monoclinic O4 Pd1 W1 in P2/m, monoclinic; ML-r²SCAN+rVV10; formation energy: -1.60 eV per atom
hexagonal Al2 Cu3 K3 Te8 in P-6, hexagonal; ML-r²SCAN; formation energy: -0.60 eV per atom